Estimated by a model fitted to DFT

- monoclinic HfO2, complex of Nb at a Hf site and Ta replacing a Hf atom: ML-predicted HSE06 binding energy (positive if they attract) (Nb_Hf(-1) + Ta_Hf(0) → Nb_Hf–Ta_Hf(-1)) 0.14 eV
- SiC [P63mc], Bi on Si moving with a neighbouring V_Si in the 0 charge state, 4H: ML-estimated r2SCAN energy barrier for diffusion (excluding formation) 5.28 eV